P-4m2 AlInAs2(001) [zincblende (100)] on Pa-3 RuS2(100) | ML-r²SCAN+rVV10 with HSE06 band edges | valence offset (film less substrate) 0.80 eV
Fm-3m SrCl2(110) on I-42d CuInS2(110), fit 2 | ML-r²SCAN+rVV10 with HSE06 band edges | valence offset (film less substrate) -2.89 eV
hexagonal LiO (11-20)/orthorhombic InGaN2 (010) [wurtzite (10-10)] heterostructure | ML-r²SCAN+rVV10 with HSE06 band edges | valence offset (film less substrate) -1.29 eV
orthorhombic SrZnO2 (001)/trigonal SiO2 (10-11) heterostructure, lattice match 3 | ML-r²SCAN+rVV10 with HSE06 band edges | valence offset (film less substrate) 2.15 eV
orthorhombic Sr2GeSe4 (010)/cubic TiNiSn (100) heterostructure | ML-r²SCAN+rVV10 with HSE06 band edges | valence offset (film less substrate) -1.59 eV
cubic KF (100)/cubic BaSnO3 (110) heterostructure | ML-r²SCAN+rVV10 with HSE06 band edges | valence offset (film less substrate) -1.84 eV
Pm-3m Mg3NF3(100) on P-3m1 AgScSe2(10-12) | ML-r²SCAN+rVV10 with HSE06 band edges | valence offset (film less substrate) -2.16 eV
hexagonal Li3As (0001)/orthorhombic FeP2 (001) heterostructure | ML-r²SCAN+rVV10 with HSE06 band edges | valence offset (film less substrate) 0.12 eV
I4mm Pb2ZrTiO6(100) [perovskite (110)] on F-43m CdTe(110) | ML-r²SCAN+rVV10 with HSE06 band edges | valence offset (film less substrate) -1.61 eV
cubic MgIn2S4 (100)/tetragonal BaTiO3 (100) heterostructure | ML-r²SCAN+rVV10 with HSE06 band edges | valence offset (film less substrate) 0.53 eV
Cm ScAl3N4(010) [wurtzite (11-20)] on Pm-3m SrTiO3(100) | ML-r²SCAN+rVV10 with HSE06 band edges | valence offset (film less substrate) 0.77 eV
cubic ZnTe (110)/cubic BaF2 (111) heterostructure | ML-r²SCAN+rVV10 with HSE06 band edges | valence offset (film less substrate) 4.80 eV
cubic Li2Se (111)/cubic GaAs (111)B heterostructure, lattice match 2 | ML-r²SCAN+rVV10 with HSE06 band edges | valence offset (film less substrate) -1.49 eV
cubic KMgH3 (110)/cubic Si (110) heterostructure, lattice match 2 | ML-r²SCAN+rVV10 with HSE06 band edges | valence offset (film less substrate) -2.48 eV
cubic KBr (110)/cubic NaCl (100) heterostructure | ML-r²SCAN+rVV10 with HSE06 band edges | valence offset (film less substrate) 0.95 eV
cubic CuBr (100)/orthorhombic Bi2TeO5 (100) heterostructure | ML-r²SCAN+rVV10 with HSE06 band edges | valence offset (film less substrate) 1.72 eV
R-3c Al2O3(0001) on R-3 CaSnF6(01-12) | ML-r²SCAN+rVV10 with HSE06 band edges | valence offset (film less substrate) 3.44 eV
monoclinic Bi2O3 (010)/monoclinic ScNbO4 (010) heterostructure | ML-r²SCAN+rVV10 with HSE06 band edges | valence offset (film less substrate) 1.41 eV
cubic AgI (110)/orthorhombic BaB2Se6 (001) heterostructure | ML-r²SCAN+rVV10 with HSE06 band edges | valence offset (film less substrate) 0.25 eV
orthorhombic Ba2ZnAs2 (110)/orthorhombic AgCd2GaS4 (110) heterostructure | ML-r²SCAN+rVV10 with HSE06 band edges | valence offset (film less substrate) 1.79 eV
trigonal CuScS2 (11-20)/cubic Ge (111) heterostructure | ML-r²SCAN+rVV10 with HSE06 band edges | valence offset (film less substrate) -1.07 eV
P21/c Ag2SiS3(10-1) on P42/mnm MgF2(100) | ML-r²SCAN+rVV10 with HSE06 band edges | valence offset (film less substrate) 5.39 eV
P-1 HfZrO4(001) [baddeleyite (001)] on F-43m BN(110) | ML-r²SCAN+rVV10 with HSE06 band edges | valence offset (film less substrate) -1.39 eV
P63/mmc InGaO3(10-12) on Fm-3m LuN(100) | ML-r²SCAN+rVV10 with HSE06 band edges | valence offset (film less substrate) -2.96 eV
tetragonal Sr2TiO4 (001)/cubic Si (110) heterostructure, lattice match 2 | ML-r²SCAN+rVV10 with HSE06 band edges | valence offset (film less substrate) -2.98 eV
cubic CaF2 (111)/hexagonal MnTe (10-12) heterostructure | ML-r²SCAN+rVV10 with HSE06 band edges | valence offset (film less substrate) -5.96 eV
cubic CaO (100)/cubic LiCl (100) heterostructure | ML-r²SCAN+rVV10 with HSE06 band edges | valence offset (film less substrate) 1.49 eV
Pbca HfO2(010) on Cmc21 SrBi2Ta2O9(100) | ML-r²SCAN+rVV10 with HSE06 band edges | valence offset (film less substrate) -0.62 eV
orthorhombic Ba2ZnBi2 (011)/trigonal Si3N4 (10-10) heterostructure | ML-r²SCAN+rVV10 with HSE06 band edges | valence offset (film less substrate) 2.69 eV
monoclinic MgWO4 (010)/cubic MgAl2O4 (110) heterostructure | ML-r²SCAN+rVV10 with HSE06 band edges | valence offset (film less substrate) -0.55 eV
orthorhombic SrCaSi (001)/orthorhombic Bi2TeO6 (010) heterostructure | ML-r²SCAN+rVV10 with HSE06 band edges | valence offset (film less substrate) 2.39 eV
tetragonal ZnP2 (001)/orthorhombic Sr3SiO (100) heterostructure | ML-r²SCAN+rVV10 with HSE06 band edges | valence offset (film less substrate) -1.28 eV